Surrogate-model predictions for real and hypothetical materials (not first-principles results)

Mg₀.₆₈₇₅Zn₀.₃₁₂₅Se/CdTe₀.₃₁₂₅Se₀.₆₈₇₅, coherently strained to (001)-oriented InP by ML-HSE06 with spin–orbit coupling (remark: this method failed a lab check) → valence band offset of the first layer with respect to the second layer -1.15 eV
crystalline Nb₃Tl on a-HfSiO₄, interfacial oxygen 7 nm⁻² by ML-r2SCAN meta-GGA (remark: a learned potential made the glass) → work of separation W_sep without relaxation 1.44 J m⁻²
indium molybdenum oxide In₂Mo₃O₁₂ (space group C2/c, monoclinic) by ML-r2SCAN meta-GGA → high-frequency dielectric constant 3.68
strontium palladium platinum boride Sr₃Pd₆PtB₂ (space group R-3m, rhombohedral) by ML-r2SCAN meta-GGA → B_0 108 GPa
amorphous 22Ta₂O₅·39SiO₂·32.9MgO·6.1TiO₂ by an ML model of a learned potential → ρ 4.67 g/cm3
Ti(10-11) contact on Y₂SiO₅(11-1) by ML-r2SCAN+rVV10 with HSE06 band edges (remark: this method failed a lab check) → Φ_Bn 1.37 eV
SrHfO₃/AgTaO₃, coherently strained to (001)-oriented K₀.₅Ag₀.₅Nb₀.₇₅Sb₀.₂₅O₃ by an ML model of a dielectric-dependent hybrid with spin–orbit coupling (remark: this method failed a lab check) → conduction band offset of the second layer with respect to the first layer -2.11 eV
SrTi₀.₅Hf₀.₅O₃/BiSc₀.₇₅Ga₀.₂₅O₃, coherently strained to (001)-oriented AgNbO₃ by an ML model of a dielectric-dependent hybrid with spin–orbit coupling (remark: this method failed a lab check) → valence band offset of the first layer with respect to the second layer -1.19 eV
ScTiRh₄ intermetallic (space group F-43m, cubic), scandium–titanium anti-site defect pair, charge: 0 by ML-r2SCAN meta-GGA → defect formation energy E_form of a closely spaced antisite pair -0.17 eV
Be₅PoTe₄ (space group R3m, rhombohedral) by ML-r2SCAN+rVV10 → B_0 59 GPa
P4/nmm ZrS(001) on P-4m2 HgCdTe2(001) [zincblende (100)] by ML-r2SCAN+rVV10 with HSE06 band edges (remark: this method failed a lab check) → Φ_Bn -0.44 eV
AlGaN₂(10-10) contacted by Pd₂B by ML-r2SCAN with HSE06 band edges (remark: this method failed a lab check) → Φ_Bn 1.73 eV